Learned estimates of DFT results for materials that may not exist.

ML-r2SCAN+rVV10 predicts that In2Sb8Te5S2 [P4/mmm] has a B_0 of 43 GPa. ML-r²SCAN predicts that orthorhombic Pt₃Se₁₀S₂ [Pnma, orthorhombic] has a B_0 of 24 GPa. ML-r²SCAN gives orthorhombic Pt₅Zn₂Ge [Pbam, orthorhombic] a B_0 of 210 GPa. ML-r²SCAN predicts that rhombohedral MgSbO₃ [R3, rhombohedral] has a B_0 of 131 GPa.